Machine-learning estimates, not calculations

[ML-r²SCAN+rVV10] Pm-3m TiRe(100) on I-42m Cu2CdGeTe4(001) (remark: this method failed a lab check: work of separation): work per unit area to separate the interface into two free surfaces = 2.83 J m-2
[ML-r²SCAN+rVV10] cubic TiCoSb(110) on hexagonal SrCuAs(101̄0): work per unit area to separate the interface into two free surfaces = 1.46 J m-2
[ML-r²SCAN+rVV10] hexagonal ZrB₂(112̄0) on hexagonal TaS₂(0001): work per unit area to separate the interface into two free surfaces = 1.49 J m-2
[ML-r²SCAN+rVV10] Fd-3m Si(110) on Pnma GdGaO3(001): work per unit area to separate the interface into two free surfaces = 2.04 J m-2